# Approximate values from a learned model for materials that may not exist (not simulated directly)

Calculations on the Rh host with Al solute at T = 550 K with ML-r²SCAN yield a GB segregation free energy of -0.18 eV.
Calculations on Ta3V3In4Re2O4 in F-43m with ML-r²SCAN yield a formation energy of -1.00 eV per atom.
Calculations on the amorphous SiO$_{2}$–Tc$_{3}$Cu interface with ML-r²SCAN (remark: a learned potential made the glass; this method failed a lab check) yield an EWF of 4.11 eV.
With ML-r²SCAN, we obtain for Hf$_{2}$Ti$_{3}$Si$_{4}$Ge in Pmmn a free-carrier plasma frequency of 2.90 eV.